Machine-learning estimates, not calculations

* β-Ga₂O₃ in C2/m, C_O-Feᵢ pair: ML-HSE binding energy E_b (neutral pair from neutral constituents, energy cost of separating the pair) 1.4 eV